A fitted model's guesses for possibly hypothetical materials

- Al6ZnCoPd4 (P2_1/m): ML-DFT (r2SCAN) plasma energy 4.9 eV
- Ca8Pd3Pt7Pb4 (P-62m): ML-DFT (r2SCAN) plasma energy 3.0 eV
- Zr4ZnNi3BMo2 (P4/mmm): ML-DFT (r2SCAN) plasma energy 3.0 eV
- Ca2Ir3AuGa4 (P-4m2): ML-DFT (r2SCAN) plasma energy 4.0 eV
- MnNiIrZn (I-4m2): ML-DFT (r2SCAN) plasma energy 3.0 eV
- V3Si2GeRu3 (P-31m): ML-r2SCAN, from the Fermi surface mean free-carrier plasma frequency ωpl 2.5 eV
- Sn4SeS5 (C2/m): ML-r2SCAN+rVV10 plasma energy 2.6 eV
- Mg6Zr8Be3CuNi6Rh18 (R-3m): ML-DFT (r2SCAN) plasma energy 2.7 eV
- SrAuHg4 (P-6): ML-r2SCAN, from the Fermi surface mean free-carrier plasma frequency ωpl 4.0 eV
- Ra2EuGd6O12 (R-3): ML-DFT (r2SCAN) plasma energy 0.5 eV
- BaAs4 (I4/mmm): ML-DFT (r2SCAN) plasma energy 4.4 eV
- Pr6YMg2ZnCu (I4/mmm): ML-DFT (r2SCAN) plasma energy 2.6 eV